1. NiAl(110) on YOF(0001) (rhombohedral oxyfluoride structure): ML-r2SCAN+rVV10 with HSE06 band edges electron barrier 2.8 eV
2. Os(0001)–rutile-structured SiO<sub>2</sub>(100) interface: ML-r2SCAN+rVV10 with HSE06 band edges electron barrier 3.0 eV
3. Co(0001) on Ta3N5(011) (pseudobrookite structure): ML-r2SCAN+rVV10 with HSE06 band edges electron barrier 0.2 eV
4. Ca(001) on La2SiO5(100) (X1 oxyorthosilicate structure): ML-r2SCAN+rVV10 with HSE06 band edges electron barrier 1.2 eV
5. Pt(001)–LaGaO<sub>3</sub>(120) interface: ML-r2SCAN+rVV10 with HSE06 band edges electron barrier 3.1 eV
6. Ru(0001)–LaGaO<sub>3</sub>(120) interface: ML-r2SCAN+rVV10 with HSE06 band edges electron barrier 2.5 eV
7. Pt(001)–Li<sub>3</sub>PO<sub>4</sub>(110) interface: ML-r2SCAN+rVV10 with HSE06 band edges electron barrier 5.2 eV
8. TiN(001)–Al-terminated LiAlO<sub>2</sub>(101) interface: ML-r2SCAN+rVV10 with HSE06 band edges electron barrier 2.1 eV
9. Bi(0001) on Hf-ended SrHfO3(101) (orthorhombic perovskite structure): ML-r2SCAN+rVV10 with HSE06 band edges electron barrier 3.2 eV
10. Ni(111)–La<sub>2</sub>O<sub>3</sub>(0001) interface: ML-r2SCAN+rVV10 with HSE06 band edges electron barrier 2.1 eV
11. Ga(010)–MgTiO<sub>3</sub>(0001) interface: ML-r2SCAN+rVV10 with HSE06 band edges electron barrier 2.2 eV
12. Pt<sub>3</sub>Sn(111)–KTaO<sub>3</sub>(110) interface: ML-r2SCAN+rVV10 with HSE06 band edges electron barrier 0.0 eV